Within ML-r²SCAN with hybrid band edges, an a-Ba2Tb2O5/4H-SiC stack (remark: a learned potential made the glass; this method failed a lab check; 4f levels left out) is found to have a conduction-edge offset (Ba2Tb2O5 relative to 4H-SiC) of -0.33 eV.
A Zn-on-Se antisite defect in Mg3ZnSe4 [Fmm2] was studied in ML-HSE (remark: further charges may be stable), where its acceptor level (0/-1) above E_v equals 3.04 eV.